# Values estimated by a neural network for real and hypothetical materials (not first-principles results)

[ML-r2SCAN meta-GGA] Rb2Pd(IO3)6 (space group R-3): vibrational free energy (1000 K) = -278 meV/atom
[ML-r²SCAN+U] K3AlSe3 (space group P-1): vibrational free energy (1000 K) = -471 meV/atom
[ML-r²SCAN+rVV10] Cs3Y7FeAu21S24 (space group P1): vibrational free energy (1000 K) = -469 meV/atom
[ML-r2SCAN meta-GGA] Yb2Ge (space group P63/mmc): vibrational free energy (1000 K) = -546 meV/atom
[ML-r2SCAN meta-GGA] Sr2AlIr (space group Pmma): vibrational free energy (1000 K) = -481 meV/atom
[ML-r²SCAN+rVV10] Cd2SnSe4 (space group P-42m): vibrational free energy (1000 K) = -485 meV/atom
[ML-r2SCAN meta-GGA] LiCaAlF6 (space group P-31c): vibrational free energy (1000 K) = -228 meV/atom
[ML-r²SCAN+U+rVV10] MnF4 (space group P42/mnm): vibrational free energy (1000 K) = -234 meV/atom
[ML-r²SCAN+rVV10] AuLiGeSe4 (space group I-4): vibrational free energy (1000 K) = -438 meV/atom
[ML-r2SCAN meta-GGA] Mn3Ga2Si3 (space group P-1): vibrational free energy (1000 K) = -309 meV/atom
[ML-r²SCAN+U] Ba3CoOsO6 (space group C2/c): vibrational free energy (1000 K) = -306 meV/atom
[ML-r²SCAN+rVV10] AgCrP2S6 (space group P2/c): vibrational free energy (1000 K) = -316 meV/atom